Machine-learning estimates, not calculations

Task: estimate the estimated DFT-HSE06 result for a Mn–vacancy defect pair (Mn_Al–V_Al) in aluminium nitride (AlN) (remark: shallow levels aren't counted).
Answer: E_CBM - E(2+/+) 5.05 eV